Surrogate-model predictions

{"formula": "film of Ir (111) [Fm-3m] on PtIn2 (111) [Fm-3m]", "xc": "ML-predicted r2SCAN+rVV10", "work per unit area to separate the interface into two free surfaces [J m⁻²]": 2.79}
{"formula": "C2/c SrGa4O7(100) on Pnnm RuAs2(010)", "xc": "ML-predicted r2SCAN+rVV10", "work per unit area to separate the interface into two free surfaces [J m⁻²]": 1.58}
{"formula": "Ibam V6Si5(110) on P63/mmc Zn(10-10)", "xc": "ML-predicted r2SCAN+rVV10", "work per unit area to separate the interface into two free surfaces [J m⁻²]": 2.75}
{"formula": "film of ZnSiN2 (010) [Pna21] on CsO (011) [Immm]", "xc": "ML-predicted r2SCAN+rVV10", "work per unit area to separate the interface into two free surfaces [J m⁻²]": 0.48}
{"formula": "I4/mmm NbGa3(001) on P-4m2 Si3Ge(110) [diamond structure (100)]", "xc": "ML-predicted r2SCAN+rVV10", "remark": "this method failed a lab check: work of separation", "work per unit area to separate the interface into two free surfaces [J m⁻²]": 2.99}
{"formula": "film of BaPdS2 (010) [Cmcm] on MgB9N (10-11) [R-3m]", "xc": "ML-predicted r2SCAN+rVV10", "work per unit area to separate the interface into two free surfaces [J m⁻²]": 1.5}
{"formula": "Pm-3m Ti3AlC(100) on Fmmm Rb2P3(111)", "xc": "ML-predicted r2SCAN+rVV10", "remark": "this method failed a lab check: work of separation", "work per unit area to separate the interface into two free surfaces [J m⁻²]": 1.56}
{"formula": "film of La3TaO7 (110) [Cmcm] on Zn2V2O7 (110) [C2/m]", "xc": "ML-predicted r2SCAN+rVV10", "work per unit area to separate the interface into two free surfaces [J m⁻²]": 1.39}
{"formula": "film of IrO2 (100) [P42/mnm] on SrSn (010) [Cmcm]", "xc": "ML-predicted r2SCAN+rVV10", "work per unit area to separate the interface into two free surfaces [J m⁻²]": 1.98}
{"formula": "film of Ni (100) [Fm-3m] on SrTe (100) [Fm-3m]", "xc": "ML-predicted r2SCAN+rVV10", "remark": "this method failed a lab check: work of separation", "work per unit area to separate the interface into two free surfaces [J m⁻²]": 1.47}
{"formula": "film of LaPd3 (111) [Pm-3m] on YRh2 (111) [Fd-3m]", "xc": "ML-predicted r2SCAN+rVV10", "work per unit area to separate the interface into two free surfaces [J m⁻²]": 2.78}
{"formula": "I41/amd Sn(110) on Cmc21 WP2(021)", "xc": "ML-predicted r2SCAN+rVV10", "work per unit area to separate the interface into two free surfaces [J m⁻²]": 1.35}
{"formula": "film of AlAs (110) [F-43m] on K2SiF6 (111) [Fm-3m]", "xc": "ML-predicted r2SCAN+rVV10", "work per unit area to separate the interface into two free surfaces [J m⁻²]": 0.18}
{"formula": "film of Pt3Te4 (0001) [R-3m] on CuInSe2 (101) [I-42d]", "xc": "ML-predicted r2SCAN+rVV10", "remark": "this method failed a lab check: work of separation", "work per unit area to separate the interface into two free surfaces [J m⁻²]": 0.37}
{"formula": "Im-3m W(111) on Fm-3m ZrB12(100)", "xc": "ML-predicted r2SCAN+rVV10", "work per unit area to separate the interface into two free surfaces [J m⁻²]": 5.04}
{"formula": "Fm-3m SrF2(110) on Pnnm FeSe2(101)", "xc": "ML-predicted r2SCAN+rVV10", "work per unit area to separate the interface into two free surfaces [J m⁻²]": 0.29}
{"formula": "film of Ta5B6 (010) [Cmmm] on VTc (110) [Pm-3m]", "xc": "ML-predicted r2SCAN+rVV10", "work per unit area to separate the interface into two free surfaces [J m⁻²]": 6.02}
{"formula": "Ca(111) on TiSi2(001) (C49 structure)", "xc": "ML-predicted r2SCAN+rVV10", "remark": "this method has passed no lab check, and failed one on pairs that react", "reversible work per unit area to separate the interface into two free surfaces [J m⁻²]": 1.86}
{"formula": "film of K2PdCl6 (111) [Fm-3m] on Rb2PtCl6 (111) [Fm-3m]", "xc": "ML-predicted r2SCAN+rVV10", "work per unit area to separate the interface into two free surfaces [J m⁻²]": 0.33}
{"formula": "film of Ti2C (110) [Fd-3m] on BaPbO3 (001) [Imma]", "xc": "ML-predicted r2SCAN+rVV10", "remark": "this method failed a lab check: work of separation", "work per unit area to separate the interface into two free surfaces [J m⁻²]": 5.76}
{"formula": "Pm-3m HoTl(100) on Pm-3m KZnF3(100)", "xc": "ML-predicted r2SCAN+rVV10", "remark": "this method failed a lab check: work of separation", "work per unit area to separate the interface into two free surfaces [J m⁻²]": 3.11}
{"formula": "Be (0001) bonded to pseudobrookite-type Ta3N5 (110)", "xc": "ML-predicted r2SCAN+rVV10", "remark": "this method failed its lab check", "reversible work per unit area to separate the interface into two free surfaces [J m⁻²]": 1.56}
{"formula": "film of AgGaS2 (101) [I-42d] on MgSe (100) [Fm-3m]", "xc": "ML-predicted r2SCAN+rVV10", "work per unit area to separate the interface into two free surfaces [J m⁻²]": 0.43}
{"formula": "film of ZrB2 (10-11) [P6/mmm] on PrMg (110) [Pm-3m]", "xc": "ML-predicted r2SCAN+rVV10", "work per unit area to separate the interface into two free surfaces [J m⁻²]": 2.43}
{"formula": "film of TbAs (100) [Fm-3m] on NbIr3 (100) [Pm-3m]", "xc": "ML-predicted r2SCAN+rVV10", "work per unit area to separate the interface into two free surfaces [J m⁻²]": 3.24}
{"formula": "P-6m2 TaN(10-10) on Cmcm InI(111)", "xc": "ML-predicted r2SCAN+rVV10", "remark": "this method failed a lab check: work of separation", "work per unit area to separate the interface into two free surfaces [J m⁻²]": 0.42}
{"formula": "film of Na2O (111) [Fm-3m] on GaSe (0001) [P63/mmc]", "xc": "ML-predicted r2SCAN+rVV10", "work per unit area to separate the interface into two free surfaces [J m⁻²]": 0.29}
{"formula": "Cmcm ZrSi2(021) on Pm-3m ScPd3(110)", "xc": "ML-predicted r2SCAN+rVV10", "work per unit area to separate the interface into two free surfaces [J m⁻²]": 3.69}
{"formula": "film of VRh3 (110) [Pm-3m] on TiO (20-1) [C2/m]", "xc": "ML-predicted r2SCAN+rVV10", "work per unit area to separate the interface into two free surfaces [J m⁻²]": 3.59}
{"formula": "Nb (110) bonded to olivine-type BeAl2O4 (101)", "xc": "ML-predicted r2SCAN+rVV10", "remark": "this method failed a lab check: a work of adhesion's change between two substrates", "reversible work per unit area to separate the interface into two free surfaces [J m⁻²]": 2.08}
{"formula": "film of Fe (111) [Im-3m] on SrSn2As2 (0001) [R-3m]", "xc": "ML-predicted r2SCAN+rVV10", "work per unit area to separate the interface into two free surfaces [J m⁻²]": 2.64}
{"formula": "film of CsF (100) [Fm-3m] on CaS (100) [Fm-3m]", "xc": "ML-predicted r2SCAN+rVV10", "work per unit area to separate the interface into two free surfaces [J m⁻²]": 0.69}